ML-r2SCAN predicts that Ba3Ga9Sn2 (space group Immm) has a plasma energy of 3.86 eV.

ML-r2SCAN predicts that MnPt15Zn4 (space group P4/mmm) has a plasma energy of 4.89 eV.